Properties predicted by machine learning for possibly hypothetical materials (not first-principles results).

rhombohedral Lu6Cu5B18Ir3Ru3 (R3m)
functional: ML-DFT (r2SCAN)
permittivity at 633 nm (ε1): 6.8

tetragonal Ba2Zn4Sn3Bi (P-4m2)
functional: ML-DFT (r2SCAN)
absorption of a small sphere in water (400 to 700 nm): 11.6 μm²/μm³

monoclinic Ba5MgGa2GeSe12 (Cc)
functional: ML-r²SCAN+rVV10
electron density of states mass: 1.99 m_e

triclinic PrEr3ScFe2S10 (P-1)
functional: ML-DFT (r2SCAN)
cohesive energy: 5.40 eV/atom